Neural-network predictions for possibly hypothetical materials (not first-principles results):

Crystal	Space group	System	Functional	Remark	Transition level above valence band (0/-1) [eV]
K2TeI6	P21/c	interstitial H	ML-r2SCAN+rVV10 with HSE06 band edges	further charges may be stable	1.43